Read every value below as a machine-learned estimate of what the stated method would give, not as a calculation or measurement. Some random noise has been added.

Method: ML-predicted r2SCAN; property: interfacial dopant segregation energy; structure: beryllium at a site normally held by Si at the boundary between Si(111) and a film of Cu (remark: an idealized interface); value: -1.68 eV.
The ML-predicted r2SCAN prediction for the interfacial segregation energy (energy at the preferred interface site, taking the semiconductor interior as zero) of the Sb_Si substitutional defect at the interface of Si(100) with an overlayer of Hf5Ge3 (remark: an idealized interface) is -0.6 eV.
The ML-predicted r2SCAN segregation energy for the Se_Ge substitutional defect at the Mo3Si/Ge(110) interface (remark: an idealized interface) is about -2.0 eV.
ML-predicted r2SCAN segregation energy (energy change on moving the dopant from inside the semiconductor to its most stable interface site) for tellurium at a site normally held by Ge placed at the Rh-on-Ge(110) interface (remark: an idealized interface): -2.2 eV.
Method: ML-predicted r2SCAN; property: best-site segregation energy; structure: the hydrogen interstitial at the amorphous AlLaO3/Ge(100) interface (remark: an idealized interface; a learned potential made the glass); value: -2.2 eV.
We consider the Ni_i defect located at the Si(100)/Ba boundary (remark: an idealized interface), for which the ML-predicted r2SCAN dopant segregation energy (best interface site relative to the semiconductor interior, negative if the interface is preferred) is -1.1 eV.
The ML-predicted r2SCAN functional places the segregation energy per dopant atom for phosphorus on a host lattice site at the buried interface of Nb3In-covered Si(111) (remark: an idealized interface) at -0.90 eV.
For an interface between TaB (relaxed from COD 2310099) and Si(110) containing the B_i defect (remark: an idealized interface), the segregation energy per dopant atom expected from ML-predicted r2SCAN is -3.5 eV.
Question: For the ruthenium interstitial in the interfacial region of Yb (fcc)/Si(100) (remark: an idealized interface), what is the segregation energy (minimum dopant energy over interface sites minus its energy within the semiconductor) in ML-predicted r2SCAN? Answer: -2.52 eV.
Here the interfacial segregation energy (energy at the preferred interface site, taking the semiconductor interior as zero) for zinc at an interstitial site at the junction of RhGa (relaxed from COD 1540930) and Si(100) (remark: an idealized interface) is given by ML-predicted r2SCAN as -2.29 eV.
For one aluminum atom in an interstitial position at the interface between ScCu (relaxed from COD 1523972) and Si(100) (remark: an idealized interface), the segregation energy expected from ML-predicted r2SCAN is -2.0 eV.
